Estimates, from a fitted model

Columns: ML-estimated heat conductivity [W/(m K)]; ML-estimated temperature of fusion [K]; ML-estimated bulk modulus [GPa]; ML-estimated atomic volume [Å³ per atom]; ML-estimated ΔH_f [eV atom⁻¹]
FeBeTe2: 6.4 1316 44 23 -0.29
Ba3InSb3: 0.77 1351 30 38 -1.02
Co0.044Cu0.506Ag0.4GaTe2: 2.10 1008 46 28 -0.33
AgAuS2: 1.12 880 42 20 -0.08
CuCr0.99Ge1.01S4: 1.22 1145 74 18.0 -0.62
Cd0.98Zn0.02Te: 3.74 1295 41 33 -0.51
CaTeS4: 1.24 858 32 25 -0.78
S0.86Se0.14: 1.67 366 10 26 -0.02